Learned estimates of DFT results for real and hypothetical materials

Q: What does ML-DFT-r2SCAN give for MgCaPdSi [F-43m]?
A: The states at the Fermi level is 0.306 per eV per atom.

Q: What does ML-DFT-r2SCAN give for FeAl4 [Cm]?
A: The least unscreened plasma energy over polarisations is 1.83 eV.

Q: What does ML-r2SCAN+rVV10 and r2SCAN give for Ag2BeGeTe4 [I-4]?
A: The largest harvesting figure is 0.16 GPa.

Q: What does ML-DFT-r2SCAN give for O3Ge2 [P4/mbm]?
A: The widest phonon gap is 18 cm-1.

Task: estimate the ML-DFT-r2SCAN result for a Zn2ZrGeAs4(001) slab [I-4] (from the bulk band edges).
Answer: electron affinity 4.46 eV

Task: estimate the ML-r2SCAN+rVV10 result for Zn3Ga2Se6 [C2/c].
Answer: vibrational free energy (1000 K) -422 meV/atom

Q: What does ML-DFT-r2SCAN give for BaMg6Zn3FeSi2 [Amm2]?
A: The least unscreened plasma energy over polarisations is 1.71 eV.

Task: estimate the ML-DFT-r2SCAN result for Sr3Fe2Au [P4/mmm].
Answer: elastic constant (C13) 22 GPa

Q: What does ML-r2SCAN+U and HSE06 give for NaFeAgCl4 [Pnma]?
A: The strongest infrared line's intensity is 192 km/mol.

Task: estimate the ML-DFT-r2SCAN result for Y3TiC2As2 [P3m1].
Answer: interband ε2 (2 eV) 12.8

Task: estimate the ML-DFT-r2SCAN result for SrInF5 [Cmcm].
Answer: estimated gap slope with log volume -4.38 eV

Task: estimate the ML-DFT-r2SCAN result for Nb4InC2Sn [P-6m2].
Answer: resistivity times mean free path along best axis 10.6 ×10⁻¹⁶ Ω m²